ML estimates for real and hypothetical materials (not calculations):

[ML-r²SCAN] V5MoSi2 in P-4m2: modulus of rigidity = 107 GPa
[ML-HSE06 + spin-orbit coupling] Si/In0.375Al0.625As interface on a (001) InAs substrate (remark: this method failed a lab check): conduction band step from Si to In0.375Al0.625As = 0.81 eV
[ML-r²SCAN] KInC2N2 in P31m: ΔEf = -0.14 eV atom⁻¹
[ML-r²SCAN] a-SiO2/(Be,Mo)Ox/a-HfO2 (Be:Mo = 75:25 in the interlayer) (remark: a learned potential made the glass; this method failed a lab check; the HfO2 is largely crystalline): threshold-voltage change (ΔVTH) = 0.077 V
[ML-r²SCAN] VNi in P4/mmm: predicted band-gap energy = 0.00 eV
[ML-r²SCAN+U and HSE06] Li2MnP2O7 in P21/c: static k value = 6.8
[ML-HSE06 + spin-orbit coupling] ZnSe/In0.9375Al0.0625P interface on a (001) ZnSe substrate (remark: this method failed a lab check): valence band step from In0.9375Al0.0625P to ZnSe = -0.55 eV
[ML-r²SCAN] TiCu2Al contact to Si(110), with In segregation: interfacial energy γ = 0.96 J/m^2